Estimates, from a fitted model

Columns: ML-estimated lattice constant a [Å]; ML-estimated incompressibility [gigapascals]
SrPS (I4/mmm) | 7.03, 46
LiCaYF6 (P-31c, no. 163) | 5.076, 72
KGe6I11 (P6322, no. 182) | 9.04, 15
CdGaFeO4 (P6322, no. 182) | 5.795, 170
Ce2CdCF2 (R3, no. 146) | 5.067, 78
Gd2Ti2Se2O5 (I4/mmm) | 3.834, 100
Sr4Y8Ge15 (Pm-3n, no. 223) | 8.39, 67
Cu0.6Co0.4Ni (Fm-3m, no. 225) | 3.127, 170
CdAl2S3.6Se0.4 (I-4, no. 82) | 5.708, 48
K2ZnGeS4 (I-4, no. 82) | 7.93, 26
Na2HfCl6 (P-3m1, no. 164) | 7.12, 15
MnSiRu (P-62m, no. 189) | 6.193, 170
Mn2.82Cr0.18Fe2O8 (R-3m, no. 166) | 6.60, 160
KCl0.91Br0.09 (Fm-3m, no. 225) | 7.04, 18
SmGeO (P6/mmm, no. 191) | 4.373, 100
LaFe2Cu2 (I4/mmm, no. 139) | 4.152, 80
InCuTeO (I-42d) | 4.347, 60
CsPb0.8K0.2F2.9 (Pm-3m, no. 221) | 5.289, 29
LiCa4(BP2)3 (Im-3m) | 9.31, 53
Mn2.89Pt0.11In (P-43m, no. 215) | 5.946, 80
As2CuHoMg (P-3m1, no. 164) | 4.191, 66
Ca3Mn2Ag2P4 (P-3m1, no. 164) | 4.354, 64
Cu0.96SiOs0.04 (P213) | 7.09, 130
Yb0.05Ca0.95Co1.814Fe0.056As2 (I4/mmm, no. 139) | 4.007, 67
SmB3Au (I4mm) | 3.857, 160
Nb0.22Ru0.78Si2 (P6/mmm, no. 191) | 4.822, 200
Ba2CuI2O2 (I4/mmm, no. 139) | 4.317, 35
Mg4OCl6 (P42/nmc, no. 137) | 7.51, 38
CsNdS1.4Se0.6 (P63/mmc, no. 194) | 4.274, 41
Co0.9Mn0.1Ni2S4 (Fd-3m, no. 227) | 9.71, 90
Na2Si(HO)6 (R-3, no. 148) | 8.41, 34
Fe6Si2B (P-62m, no. 189) | 6.109, 180